# A fitted model's guesses for possibly hypothetical materials (not simulated directly)

- ZnAu2F8 in Pnnm: ML-r²SCAN shifted to the HSE06 gap direct absorption onset at α = 1 μm⁻¹ 4.33 eV
- KCuS2 in P4/mbm, no. 127: ML-r²SCAN shifted to the HSE06 gap direct absorption onset at α = 1 μm⁻¹ 2.06 eV
- C8H24N2O4S in P4_2/nmc, no. 137: ML-r²SCAN+rVV10 shifted to the HSE06 gap direct absorption onset at α = 1 μm⁻¹ 6.93 eV
- VInO3 in P6_3/mmc, no. 194: ML-r²SCAN+U shifted to the HSE06 gap direct absorption onset at α = 1 μm⁻¹ 2.67 eV
- Ni2PtF6 in P4_2/nmc, no. 137: ML-r²SCAN+U shifted to the HSE06 gap direct absorption onset at α = 1 μm⁻¹ 4.07 eV
- Ca2Hf2IrOsO12 in P1: ML-r²SCAN+rVV10 shifted to the HSE06 gap direct absorption onset at α = 1 μm⁻¹ 1.44 eV
- K3Cu3Ta2Se8 in C2/c: ML-r²SCAN+rVV10 shifted to the HSE06 gap direct absorption onset at α = 1 μm⁻¹ 2.89 eV
- KLa2SbO6 in R3: ML-r²SCAN shifted to the HSE06 gap direct absorption onset at α = 1 μm⁻¹ 5.47 eV
- CuAgF6 in R-3, no. 148: ML-r²SCAN shifted to the HSE06 gap direct absorption onset at α = 1 μm⁻¹ 2.65 eV
- BaGaCl5 in P2_12_12_1, no. 19: ML-r²SCAN shifted to the HSE06 gap direct absorption onset at α = 1 μm⁻¹ 6.08 eV
- Sr2SnF8 in C2/m, no. 12: ML-r²SCAN shifted to the HSE06 gap direct absorption onset at α = 1 μm⁻¹ 7.16 eV
- Ca3AlP3 in Cmce, no. 64: ML-r²SCAN shifted to the HSE06 gap direct absorption onset at α = 1 μm⁻¹ 2.23 eV
- NaBaUN3 in P21/m: ML-r²SCAN shifted to the HSE06 gap direct absorption onset at α = 1 μm⁻¹ 2.49 eV
- SrSeO4 in Cmcm, no. 63: ML-r²SCAN shifted to the HSE06 gap direct absorption onset at α = 1 μm⁻¹ 6.62 eV
- Hf5Sn7O24 in P2, no. 3: ML-r²SCAN+rVV10 shifted to the HSE06 gap direct absorption onset at α = 1 μm⁻¹ 4.71 eV
- CaMgBe2H8 in P-3: ML-r²SCAN shifted to the HSE06 gap direct absorption onset at α = 1 μm⁻¹ 5.65 eV
- Sc4As2Pd2Pb2O17 in C2/c: ML-r²SCAN shifted to the HSE06 gap direct absorption onset at α = 1 μm⁻¹ 3.31 eV
- Cs8Ba3SnI4F12 in P-1, no. 2: ML-r²SCAN+rVV10 shifted to the HSE06 gap direct absorption onset at α = 1 μm⁻¹ 4.62 eV
- Sr6V3Ga2RhO18 in P21/c: ML-r²SCAN shifted to the HSE06 gap direct absorption onset at α = 1 μm⁻¹ 2.60 eV
- Cu2FeTaO6 in R3: ML-r²SCAN+U shifted to the HSE06 gap direct absorption onset at α = 1 μm⁻¹ 3.06 eV
- TlAl3S5 in C2/m, no. 12: ML-r²SCAN shifted to the HSE06 gap direct absorption onset at α = 1 μm⁻¹ 4.08 eV
- C7H6NLiO3S2 in P2_12_12_1, no. 19: ML-r²SCAN+rVV10 shifted to the HSE06 gap direct absorption onset at α = 1 μm⁻¹ 3.70 eV
- Li2GeP2 in I-42d, no. 122: ML-r²SCAN shifted to the HSE06 gap direct absorption onset at α = 1 μm⁻¹ 2.60 eV
- Mg12Cr2Ge3RuS23 in C2/m, no. 12: ML-r²SCAN+rVV10 shifted to the HSE06 gap direct absorption onset at α = 1 μm⁻¹ 1.90 eV
- Ac2SbH3 in C2/m, no. 12: ML-r²SCAN shifted to the HSE06 gap direct absorption onset at α = 1 μm⁻¹ 1.59 eV
- Mg3ZnO2(NO3)(OH)3 in P2_1, no. 4: ML-r²SCAN+rVV10 shifted to the HSE06 gap direct absorption onset at α = 1 μm⁻¹ 5.03 eV
- Y2CoBiO6 in P2_1/c, no. 14: ML-r²SCAN+U shifted to the HSE06 gap direct absorption onset at α = 1 μm⁻¹ 2.98 eV
- CaLaCrTiO6 in Pc, no. 7: ML-r²SCAN+U shifted to the HSE06 gap direct absorption onset at α = 1 μm⁻¹ 3.98 eV
- LaHClF in R3m, no. 160: ML-r²SCAN+rVV10 shifted to the HSE06 gap direct absorption onset at α = 1 μm⁻¹ 5.81 eV
- TlAgSnS2 in I-4m2: ML-r²SCAN shifted to the HSE06 gap direct absorption onset at α = 1 μm⁻¹ 1.41 eV
- Hf3GeSi2O12 in C2/c, no. 15: ML-r²SCAN shifted to the HSE06 gap direct absorption onset at α = 1 μm⁻¹ 6.77 eV
- GeWO5 in Pmc2_1, no. 26: ML-r²SCAN shifted to the HSE06 gap direct absorption onset at α = 1 μm⁻¹ 4.11 eV